According to ML-r²SCAN+rVV10, CsAu$_2$ICl$_2$ (P2$_1$/m, No. 11) has a compression modulus of 13 GPa.